At the ML-r²SCAN with HSE06's shift level, amorphous Si85Fe15 oxide (remark: a learned potential made the glass; this method failed a lab check) shows an estimated Tauc gap of 5.3 eV.
At the ML-r²SCAN with HSE06's shift level, amorphous Ti0.55Zr0.38Sr0.07O1.93 (remark: a learned potential made the glass; this method failed a lab check) shows an estimated Tauc gap of 4.2 eV.
According to ML-r²SCAN with HSE06's shift, amorphous Zr0.62Hf0.2B0.14Ta0.04O1.95 (remark: a learned potential made the glass; this method failed a lab check) has an estimated Tauc gap of 5.1 eV.
According to ML-r²SCAN with HSE06's shift, amorphous Ga0.14Si0.42Te0.44 (remark: a learned potential made the glass; this method failed a lab check) has an estimated Tauc gap of 1.0 eV.
At the ML-r²SCAN with HSE06's shift level, amorphous Zr0.11Ge0.16Te0.26S0.47 (remark: a learned potential made the glass; this method failed a lab check) shows an estimated Tauc gap of 1.2 eV.
At the ML-r²SCAN with HSE06's shift level, amorphous Y0.22Se0.06S0.72 (remark: a learned potential made the glass; this method failed a lab check) shows an estimated Tauc gap of 2.3 eV.
According to ML-r²SCAN with HSE06's shift, amorphous Ge0.53Se0.47 (remark: a learned potential made the glass; this method failed a lab check) has an estimated Tauc gap of 0.7 eV.
According to ML-r²SCAN with HSE06's shift, amorphous Zr0.38Nb0.32Mg0.2Al0.1O1.91 (remark: a learned potential made the glass; this method failed a lab check) has an estimated Tauc gap of 4.5 eV.
At the ML-r²SCAN with HSE06's shift level, amorphous HfYAlSiOxNy (Hf:Y:Al:Si = 53:34:8:5, O:N = 61:39) (remark: a learned potential made the glass; this method failed a lab check) shows an estimated Tauc gap of 3.6 eV.
At the ML-r²SCAN with HSE06's shift level, amorphous Ta0.49Zr0.33Al0.18O2.155 (remark: a learned potential made the glass; this method failed a lab check) shows an estimated Tauc gap of 4.8 eV.
According to ML-r²SCAN with HSE06's shift, amorphous Al52Zr48 oxynitride with 54% N (remark: a learned potential made the glass; this method failed a lab check) has an estimated Tauc gap of 3.4 eV.
At the ML-r²SCAN with HSE06's shift level, amorphous SrBOxNy (Sr:B = 72:28, O:N = 54:46) (remark: a learned potential made the glass; this method failed a lab check) shows an estimated Tauc gap of 3.0 eV.